ML-RPBE predicts that ZnTe(0001) surface [P6₃/mmc] has a DFT-RPBE CO adsorption energy of -0.1 eV.